Surrogate-model predictions

{"formula": "film of Ru(0001) on V-ended V3Si(001)", "xc": "ML-r²SCAN+rVV10", "remark": "this method has passed no lab check, and failed one on pairs that react", "work of separation (WoS) [J/m²]": 5.1}
{"formula": "C2/m Y2Si2O7(110) on C2/m In2Si2O7(110)", "xc": "ML-r²SCAN+rVV10", "work of interfacial separation [J/m²]": 2}
{"formula": "Cu2ZnSiS4(010)/Cu2CdSiS4(010)", "xc": "ML-r²SCAN+rVV10", "work of interfacial separation [J/m²]": 0.8}
{"formula": "Y3Ge4(001)/Co2Al9(101)", "xc": "ML-r²SCAN+rVV10", "work of interfacial separation [J/m²]": 2.2}
{"formula": "W2C(111)/PaN(100)", "xc": "ML-r²SCAN+rVV10", "work of interfacial separation [J/m²]": 3.5}
{"formula": "MgAg(111)/CaO(100)", "xc": "ML-r²SCAN+rVV10", "remark": "this method failed a lab check: work of separation", "work of interfacial separation [J/m²]": 0.8}
{"formula": "Pt3Ge(101)/TiH2(101)", "xc": "ML-r²SCAN+rVV10", "work of interfacial separation [J/m²]": 3}
{"formula": "Pm-3m Cu3Au(110) on I4/mcm Ni2B(211)", "xc": "ML-r²SCAN+rVV10", "work of interfacial separation [J/m²]": 3.5}
{"formula": "PaAs2(001)/MnPd(001)", "xc": "ML-r²SCAN+rVV10", "work of interfacial separation [J/m²]": 3.5}
{"formula": "film of Ir(001) on CaWO4(112)", "xc": "ML-r²SCAN+rVV10", "remark": "this method failed a lab check: a work of adhesion's change between two substrates", "work of separation (WoS) [J/m²]": 1}
{"formula": "ScTe(10-10)/Co2MnSi(111)", "xc": "ML-r²SCAN+rVV10", "work of interfacial separation [J/m²]": 2.1}